Estimated by a model fitted to DFT

Within surrogate HSE, the Nb_Si-As_Si associate in alpha-quartz silica (remark: shallow levels aren't counted) is found to have a transition level above valence band (+2/0) of 2.9 eV.
The Si_Hf-Fe_Hf associate in monoclinic hafnia was studied in ML-HSE (remark: shallow levels aren't counted), where its transition level above valence band (-2/-3) equals 5.15 eV.